These notes report only estimates from a machine-learned model of what the named methods would give, not calculations or measurements. Some random noise has been added.

The ML-predicted r2SCAN data give the work of adhesion (energy per area to part the interface into relaxed surfaces, leaving the impurity where the energy is lower) for Sr(111) in contact with CuAl2-type W2B(101) across an interface containing 0.62 ML of B (remark: not checked against measurements) as 1.6 J/m².
Density functional theory with ML-predicted r2SCAN+rVV10 puts the relaxed work of separation (cost per unit area of detaching the film, with the impurity on the more favourable face) for Au(001) in contact with rhombohedral MoB2-type MoB2(10-14) across an interface containing H at 1 monolayer coverage (remark: this method has passed no lab check, and failed one on pairs that react) at about 1.0 J/m².
Density functional theory with ML-predicted r2SCAN puts the relaxed adhesion energy (work per area to split the interface, minimized over which surface keeps the impurity) for an interface holding 12.5 atoms of F per square nanometre between Au(111) and pseudobrookite-type Ta3N5(011) (remark: not checked against measurements) at 0.26 J/m².
The short answer is that the ML-predicted r2SCAN+rVV10 relaxed film-substrate work of separation for V-ended cubic perovskite-type SrVO3(001) covered first with N at an areal density of 2.9 nm^-2 and then with Sb(0001) (remark: this method has passed no lab check, and failed one on pairs that react) is 0.9 J/m².
Our ML-predicted r2SCAN estimate of the work of separation (relaxed separated slabs minus the joined interface, per unit area, with the impurity on its preferred side) for Au(111) deposited over 2.6 atoms/nm² of Ti on rock salt-type KCl(001) (remark: not checked against measurements) is 0.0 J/m2.
